Machine-learning estimates, not calculations

Calculations on NaN3(01-12) with a Hf2N2S(01-11) overlayer with estimated r2SCAN+rVV10 yield a work of separation of 0.7 J/m². With estimated r2SCAN+rVV10, we obtain for Co2MnSi(111) with a Pd7Se4(110) overlayer a work of separation of 3.3 J/m². Calculations on CdGeAs2(100) with a Ba2Nb5O9(001) overlayer with estimated r2SCAN+rVV10 (remark: this method failed a lab check: work of separation) yield a work of separation of 1.3 J/m². With estimated r2SCAN+rVV10, we obtain for I-4 Zr3Te(110) on P21/c Pd7Se2(001) a work of separation of 4.7 J/m². With estimated r2SCAN+rVV10, we obtain for CuTe(001) with a ZrGe(010) overlayer a work of separation of 1 J/m². With estimated r2SCAN+rVV10, we obtain for I4/mcm CuAl2(110) on P6222 NbSi2(0001) a work of separation of 3.2 J/m². Calculations on Im-3m Ta(100) on Fm-3m Co(111) with estimated r2SCAN+rVV10 yield a work of separation of 4.3 J/m². Calculations on F-43m InAs(111)A on F-43m ZnTe(111)A with estimated r2SCAN+rVV10 yield a work of separation of 1 J/m². With estimated r2SCAN+rVV10, we obtain for BeO(11-20) with a CuAu(001) overlayer (remark: this method failed a lab check: work of separation) a work of separation of 1 J/m². Calculations on cubic CsPbBr3(110) with a ScNi2(110) overlayer with estimated r2SCAN+rVV10 (remark: this method failed a lab check: work of separation) yield a work of separation of 1.3 J/m². With estimated r2SCAN+rVV10, we obtain for Ba3In2O6(001) with a SrMg(111) overlayer (remark: this method failed a lab check: work of separation) a work of separation of 1.4 J/m². With estimated r2SCAN+rVV10, we obtain for K2Se3(110) with a PtSe2(0001) overlayer (remark: this method failed a lab check: work of separation) a work of separation of 0.3 J/m². With estimated r2SCAN+rVV10, we obtain for Pm-3m LaMg(110) on Fd-3m MgAl2O4(100) (remark: this method failed a lab check: work of separation) a work of separation of 2.2 J/m². With estimated r2SCAN+rVV10, we obtain for GaP(111)B with an Y2BiO2(101) overlayer (remark: this method failed a lab check: work of separation) a work of separation of 1.6 J/m². With estimated r2SCAN+rVV10, we obtain for SrZrN2(10-14) with a HgI2(001) overlayer a work of separation of 0.5 J/m². Calculations on Cs(100) with a NbO(110) overlayer with estimated r2SCAN+rVV10 yield a work of separation of 0.7 J/m².